Learned estimates of DFT results for known or invented materials.

We ran ML-HSE06 on the (10-1) surface plane of Mg2As2S6 (C2/m, #12) (from the bulk band edges) and found that its ionization potential is 6.81 eV.

When the (110) surface plane of kagome-staircase V2Ni3O8 (from the bulk band edges) is calculated with ML-r²SCAN+U, the ionization potential is 7.94 eV.